{"compound": "orthorhombic Tb2Ni2Cd (101) surface", "space_group": "Cmmm, #65", "method": "ML-r²SCAN", "work function [eV]": 3.5}